According to ML-HSE06+D3, Lu₂Mg₂RuCuTe₄ in R3m has a predicted bandgap of 0.1 eV. At the ML-HSE06 level, MgScCoRuF₁₀ in P2₁ shows a predicted bandgap of 2.8 eV. At the ML-GW (G₀W₀@r²SCAN) level, Ca2TeSe in R3m shows a predicted bandgap of 4.2 eV. At the ML-HSE06 level, sodium zirconate in P6₃/mmc shows a predicted bandgap of 5.3 eV. According to ML-HSE06, BaS₂F₁₀ in C2/c has a predicted bandgap of 6.4 eV. At the ML-HSE06 level, ZnInAsSe in R3m shows a predicted bandgap of 1.0 eV. According to ML-HSE06, Ni₂SnS₃ in P3̄m1 has a predicted bandgap of 0.0 eV. According to ML-HSE06, BaHf₇AsO₁₆ in P1 has a predicted bandgap of 2.3 eV. At the ML-G0W0 with spin-orbit coupling level, Ba9Al8Sb7P7 in P-1 shows a predicted bandgap of 1.5 eV. At the ML-HSE06 level, GdScZn₂As₂O₂ in P4mm shows a predicted bandgap of 1.5 eV. At the ML-HSE06 level, AgAl₅O₅Te₃ in P4̄3m shows a predicted bandgap of 1.4 eV. According to ML-HSE06, Na2MnGaF7 in P3121 has a predicted bandgap of 4.8 eV. According to ML-HSE06, InRhO₂(OH)₂ in Pm has a predicted bandgap of 3.2 eV. According to ML-HSE06, ScTiN in Pmc2₁ has a predicted bandgap of 0.0 eV. According to ML-HSE06, C₁₈H₁₈Br₂N₂O₂ in P1̄ has a predicted bandgap of 3.6 eV. At the ML-HSE06 level, LaLuTeO₆ in P3̄1c shows a predicted bandgap of 5.2 eV. At the ML-HSE06 level, C₁₁H₁₈O₃ in P2₁ shows a predicted bandgap of 6.0 eV. According to ML-HSE06, C₁₀H₂₆O₆P₂Cd in P1̄ has a predicted bandgap of 6.2 eV. According to ML-HSE06, Ho₂Cu(SO₄)₂(SeO₃)₂ in P1̄ (remark: 4f levels left out) has a predicted bandgap of 4.4 eV. At the ML-HSE06 level, K₃In₂As₃ in Cmce shows a predicted bandgap of 1.2 eV. At the ML model of an optimally tuned hybrid with spin-orbit coupling level, Na₂CuSbSe₄ in Pmmn shows a predicted bandgap of 1.6 eV. At the ML-HSE06 level, Cs₅AuO₂(CO₃) in Pmm2 shows a predicted bandgap of 2.3 eV. At the ML-HSE06 level, ZrZnPN in C2/c shows a predicted bandgap of 0.8 eV. At the ML-HSE06 level, barium calcium tungstate in Pmmn shows a predicted bandgap of 4.3 eV. At the ML-HSE06 level, Ga₆Ge₂SiS₃ in C2/m shows a predicted bandgap of 1.4 eV. According to ML-HSE06, Ba2YAlTe5 in R-3 has a predicted bandgap of 1.8 eV. At the ML-HSE06 level, Ba₂RhTaO₆ in Fm3̄m shows a predicted bandgap of 3.1 eV. According to ML-HSE06, La₂V₇Sb₆S₂₅ in P1̄ has a predicted bandgap of 1.2 eV. According to ML-HSE06, Ba₂LaZr₂Sb₃O₇ in C2/m has a predicted bandgap of 0.0 eV. At the ML-HSE06 level, BiGaO₃ in Cmcm shows a predicted bandgap of 3.2 eV. According to ML-HSE06, Ca3Sc2UP6 in C2/m has a predicted bandgap of 1.3 eV. According to ML-HSE06, P₁₄H₂₀N₆NiS₄ in P1̄ has a predicted bandgap of 2.6 eV.